{"formula": "C2H5O3Re", "sg": "P21/c", "xc": "ML-DFT-HSE06", "estimated band gap [eV]": 5.22}
{"formula": "RbSrSiO3(OH)", "sg": "C2/m", "xc": "ML-DFT-HSE06", "estimated band gap [eV]": 5.93}
{"formula": "ZnMg5Br12", "sg": "P-1", "xc": "ML-DFT-HSE06", "estimated band gap [eV]": 4.87}
{"formula": "RaNbS3", "sg": "Pm-3m", "xc": "ML-DFT-HSE06", "estimated band gap [eV]": 0.00}
{"formula": "MnLi3Cl7", "sg": "P4/mbm", "xc": "ML-DFT-HSE06", "estimated band gap [eV]": 1.93}
{"formula": "Zr7Sr8P2O27", "sg": "P1", "xc": "ML-DD-r2SCANH with spin-orbit coupling", "estimated band gap [eV]": 6.19}
{"formula": "CaZn3C4O12", "sg": "R32", "xc": "ML-DFT-HSE06", "estimated band gap [eV]": 6.09}
{"formula": "Al2FeCuLi2Ge6N12", "sg": "Pc", "xc": "ML-DFT-HSE06", "estimated band gap [eV]": 2.42}
{"formula": "Pb(NH3)2Cl2", "sg": "P63/mmc", "xc": "ML-DFT-HSE06", "estimated band gap [eV]": 4.27}
{"formula": "Pt5Bi4CoBe4Hf3", "sg": "F-43m", "xc": "ML-DFT-HSE06", "estimated band gap [eV]": 0.00}
{"formula": "KO4H4F", "sg": "Pbca", "xc": "ML-DFT-HSE06", "estimated band gap [eV]": 6.36}
{"formula": "BiAg2Na4As", "sg": "Amm2", "xc": "ML-DFT-HSE06", "estimated band gap [eV]": 0.97}
{"formula": "K2SBr2Cl4", "sg": "I4/m", "xc": "ML-DFT-HSE06", "estimated band gap [eV]": 2.44}
{"formula": "MgAsSe3", "sg": "C2/m", "xc": "ML-evGW0", "estimated band gap [eV]": 2.73}
{"formula": "C10H10Cl2N2OS", "sg": "P-1", "xc": "ML-DFT-HSE06", "estimated band gap [eV]": 3.92}
{"formula": "Sn3Zn5Ba2", "sg": "Ibam", "xc": "ML-DFT-HSE06", "estimated band gap [eV]": 0.00}
{"formula": "NpCuCsTe3", "sg": "C2/c", "xc": "ML-DFT-HSE06", "estimated band gap [eV]": 0.97}
{"formula": "Ag3Cs2TeCl2F13", "sg": "P21/m", "xc": "ML-DFT-HSE06", "estimated band gap [eV]": 2.69}
{"formula": "NbTa2B3O12", "sg": "P-421m", "xc": "ML-DFT-HSE06", "estimated band gap [eV]": 4.25}
{"formula": "CrMg3N4", "sg": "Pmn21", "xc": "ML-DFT-HSE06", "estimated band gap [eV]": 3.00}
{"formula": "SrLiCsCl4", "sg": "P21/m", "xc": "ML-DFT-HSE06", "estimated band gap [eV]": 6.45}
{"formula": "Ba3Al6Si2O16", "sg": "P1", "xc": "ML-G0W0 with spin-orbit coupling", "estimated band gap [eV]": 7.32}
{"formula": "ZnCdSiO4", "sg": "Pnma", "xc": "ML-DFT-HSE06", "estimated band gap [eV]": 3.95}
{"formula": "Sb2TeSI2", "sg": "Pm", "xc": "ML-DFT-HSE06", "estimated band gap [eV]": 1.57}